Predictions of a model fitted to DFT

Crystal; Space group; System; Theory; Result
PbSbO2F; Cmcm; -; ML-r²SCAN shifted to the HSE06 gap; index of refraction along c at a wavelength of 589 nm 2.29
Y2Mg3BeCu2Se8; Cmcm; neutral Cu vacancy; ML-r²SCAN+rVV10; net magnetic moment of the vacancy supercell relative to the pristine supercell 0.005 μB